Machine-learning estimates, not calculations

Fm-3m CaO(100) on P-4m2 Si3Ge(110) [diamond structure (100)] by estimated r²SCAN+rVV10 -> work of interfacial separation 1.22 J/m^2
Pt3Sn(111) on TaB(111) (CrB structure) by estimated r²SCAN+rVV10 (remark: this method has passed no lab check, and failed one on pairs that react) -> work of separation (WoS) 3.9 J/m^2
BaCl2 (001) covered by SrAgP (10-10) by estimated r²SCAN+rVV10 -> work of interfacial separation 0.52 J/m^2
TmAu (110) covered by MgAu (110) by estimated r²SCAN+rVV10 -> work of interfacial separation 2 J/m^2
Ru (0001) on a Ti-terminated Ti2GaC (0001) (211 MAX type) substrate by estimated r²SCAN+rVV10 (remark: this method has passed no lab check, and failed one on pairs that react) -> work of separation (WoS) 5.63 J/m^2
Co2MnSi (111) covered by Mo3Ge (111) by estimated r²SCAN+rVV10 -> work of interfacial separation 5.31 J/m^2
R-3m KHoS2(0001) on P213 RuGe(100) by estimated r²SCAN+rVV10 -> work of interfacial separation 0.39 J/m^2
Ba2PCl (0001) covered by Zr (10-10) by estimated r²SCAN+rVV10 (remark: this method failed a lab check: work of separation) -> work of interfacial separation 0.9 J/m^2
P42/mnm TaO2(110) on P6/mmm SrPd5(10-10) by estimated r²SCAN+rVV10 -> work of interfacial separation 1.75 J/m^2
YAg (100) covered by Dy (10-10) by estimated r²SCAN+rVV10 -> work of interfacial separation 2.3 J/m^2
SnF3 (111) covered by Fe (111) by estimated r²SCAN+rVV10 (remark: this method failed a lab check: work of separation) -> work of interfacial separation 1.19 J/m^2
PrOI (001) covered by LaOCl (001) by estimated r²SCAN+rVV10 -> work of interfacial separation 0.38 J/m^2
Pt3Te4 (0001) covered by TaSe3 (10-2) by estimated r²SCAN+rVV10 -> work of interfacial separation 0.3 J/m^2
Pm-3m SrMg(110) on R-3m RbYS2(10-14) by estimated r²SCAN+rVV10 (remark: this method failed a lab check: work of separation) -> work of interfacial separation 0.49 J/m^2
ThOS (001) covered by rhombohedral MoS2 (0001) by estimated r²SCAN+rVV10 -> work of interfacial separation 0.32 J/m^2
Pnma NiSi(001) on Fm-3m Co2MnGe(100) by estimated r²SCAN+rVV10 -> work of interfacial separation 4.21 J/m^2
PdS2 (001) covered by SrSnO3 (001) by estimated r²SCAN+rVV10 -> work of interfacial separation 0.41 J/m^2
P63mc InN(10-10) on C2/c Y2SiO5(11-1) by estimated r²SCAN+rVV10 -> work of interfacial separation 1.14 J/m^2
Zn (0001) on a Ti-terminated Ti2SnC (0001) (211 MAX type) substrate by estimated r²SCAN+rVV10 (remark: this method has passed no lab check, and failed one on pairs that react) -> work of separation (WoS) 3.3 J/m^2
CuS2 (100) covered by NdGa2 (10-12) by estimated r²SCAN+rVV10 -> work of interfacial separation 2.85 J/m^2
Pt (111) covered by TaGe2 (10-11) by estimated r²SCAN+rVV10 -> work of interfacial separation 4 J/m^2
Im-3m Na(100) on Fm-3m Co(110) by estimated r²SCAN+rVV10 -> work of interfacial separation 1.32 J/m^2
Sr2SnS4 (100) covered by Ti3AlN (110) by estimated r²SCAN+rVV10 (remark: this method failed a lab check: work of separation) -> work of interfacial separation 1.8 J/m^2
Ta6S (10-1) covered by YMg (110) by estimated r²SCAN+rVV10 -> work of interfacial separation 2.73 J/m^2
I-43d Cu15Si4(100) on Fm-3m ThSe(100) by estimated r²SCAN+rVV10 -> work of interfacial separation 2.06 J/m^2
cubic ZrO2 (111) covered by NaI (100) by estimated r²SCAN+rVV10 -> work of interfacial separation 0.27 J/m^2
HfSiO4 (110) covered by BeSiN2 (100) by estimated r²SCAN+rVV10 -> work of interfacial separation 1.23 J/m^2
LiF (100) covered by MoN (10-10) by estimated r²SCAN+rVV10 (remark: this method failed a lab check: work of separation) -> work of interfacial separation 0.74 J/m^2
CsCuO (100) covered by Rb2SnCl6 (100) by estimated r²SCAN+rVV10 -> work of interfacial separation 0.45 J/m^2
rhombohedral MoS2 (0001) covered by CdBr2 (0001) [4H polytype] by estimated r²SCAN+rVV10 -> work of interfacial separation 0.23 J/m^2
PtAs2 (100) covered by IrGe4 (10-11) by estimated r²SCAN+rVV10 (remark: this method failed a lab check: work of separation) -> work of interfacial separation 1.68 J/m^2
P-4m2 InGaSb2(112) [zincblende (110)] on P-4m2 HgCdTe2(100) [zincblende (110)] by estimated r²SCAN+rVV10 -> work of interfacial separation 0.89 J/m^2